Estimates, from a fitted model

# ML-estimated transverse sound velocity v_T [km/sec]; ML-estimated Debye characteristic temperature [kelvin]; ML-estimated formation enthalpy [eV/atom]; ML-estimated highest zone-centre phonon frequency [wavenumbers]; ML-estimated melting point [kelvins]
S₀.₉Te₀.₁: 1.71 179 -0.02 473 444
sodium niobium fluoride Na₃NbF₈: 2.41 353 -3.2 600 818
As₀.₃Sb₁.₇Te₃ (No. 166): 1.77 166 -0.11 172 807
titanium manganese antimonide TiMnSb: 2.68 322 -0.43 291 1583
cobalt germanide Co₃Ge₂: 2.99 409 -0.21 325 1302
yttrium erbium oxide Y₃Er₅O₁₂: 3.18 419 -3.9 621 2555
intermetallic Sc₀.₉Ti₀.₁: 3.15 343 -0.13 242 1564